Task: estimate the ML-DFT-r2SCAN result for Ba3Mg6B3Ir3Ru2(010) surface [Cmce].
Answer: surface energy 0.5 J/m2

Q: What does ML-DFT-r2SCAN give for CaGa2As2(10-14) surface [R-3m]?
A: The surface energy is 0.6 J/m2.

Q: What does ML-DFT-r2SCAN give for CaZnO2(01-12) surface [P3m1]?
A: The surface energy is 0.8 J/m2.

Q: What does ML-r2SCAN+rVV10 give for InSc2Se(201) surface [P4/mmm]?
A: The surface energy is 0.9 J/m2.

Task: estimate the ML-r2SCAN+rVV10 result for LaPtPO(130) surface [C2/c].
Answer: surface energy 1.0 J/m2

Task: estimate the ML-DFT-r2SCAN result for Ti6AlC4(100) surface [Pmma].
Answer: surface energy 2.1 J/m2

Task: estimate the ML-DFT-r2SCAN result for Ca2AcMoO5N(001) surface [P21].
Answer: surface energy 0.9 J/m2

Task: estimate the ML-DFT-r2SCAN result for Ti2NbC3(210) surface [Pnma].
Answer: surface energy 1.7 J/m2

Q: What does ML-r2SCAN+rVV10 give for Cs12Na8Li4AlSb2(110) surface [I4/m]?
A: The surface energy is 0.2 J/m2.

Q: What does ML-r2SCAN+rVV10 give for TlAgZnSiS4(112) surface [I-4]?
A: The surface energy is 0.5 J/m2.

Q: What does ML-r2SCAN+rVV10 give for Na6LiBa2(100) surface [C2/m]?
A: The surface energy is 0.3 J/m2.

Q: What does ML-r2SCAN+rVV10 give for In2BiAs(001) surface [P2/m]?
A: The surface energy is 0.4 J/m2.

Task: estimate the ML-DFT-r2SCAN result for the (001) surface of Fe7Co [P4/mmm].
Answer: surface energy 2.6 J/m2

Task: estimate the ML-DFT-r2SCAN result for Ba8Sr8ZrSn15O48(112) surface [I4mm].
Answer: surface energy 1.4 J/m2

Task: estimate the ML-DFT-r2SCAN result for Mg2InAsS2(010) surface [Imm2].
Answer: surface energy 0.6 J/m2

Q: What does ML-DFT-r2SCAN give for Sc2SnS(110) surface [Pnma]?
A: The surface energy is 0.9 J/m2.